Approximate values from a learned model for materials that may not exist (not simulated directly).

Calculations on BiAuO₂ in P6₃/mmc, hexagonal with ML-r²SCAN yield a hole mass of 1.13 m_e.